Estimates, from a fitted model

# ML-estimated characteristic Debye temperature [K]; ML-estimated shear modulus G [GPa]; ML-estimated incompressibility [gigapascals]; ML-estimated highest optical phonon frequency [cm^-1]
Nb0.9B0.1: 315, 60, 193, 437
Ru0.92Fe0.08MnGe: 381, 70, 145, 292
PtSe1.8S0.2: 213, 30.0, 52, 282
La2LiGe: 209, 21.8, 40.7, 288
YIr2Ge2: 266, 58, 164, 289
Re0.26Mo0.74: 410, 129, 297, 253
DyNdS3: 288, 37.6, 82, 332
Ho12RuAl (P63/mmc): 192, 26.1, 49.8, 194